Estimates, from a fitted model

ML-estimated formation enthalpy [eV/atom]:
LaF = -2.89
chromium(II) oxide (CrO) = -1.94
Zn3Ca4F14 = -3.56
SmOs2 = -0.21
CeC2O6 = -2.20
Na2Ce = 0.08
Cd2NI = -0.18
Sn2Li = -0.25
Pt12Cu = 0.00
Ca2TeF2 = -3.23
monoclinic rhodium(III) bromide (RhBr3) (P2_1/c) = -0.58
YSi3 = -0.43
ordered K0.75Rb0.25Br = -2.03
Bi5Eu = -0.38
Ba1.7672Ta15Mn0.1128O32 = -2.96
CsVGe3O9 = -2.08
monoclinic EuSbF8 (P2_1/m) = -3.09
Co3Gd2As4 = -0.82
Ga6Mn = -0.10
WGd3O7 = -3.35
Mo5Ni3Ca2O20 = -2.10
V2Tl2O2 = -1.26
Ag2FeGeO4 = -1.19
Pb1.08Au0.92 = -0.09
hexagonal La6Hg5 (P6_3/mcm) = -0.51
orthorhombic CoGaO3 (P2_12_12_1) = -1.76
B2Rh = -0.26
MgS2 = -1.17
Cr51Hf14 = -0.02
IrC4O4 = -0.68
Fe3HoNaF13 = -3.00
FeCa3N3 = -0.89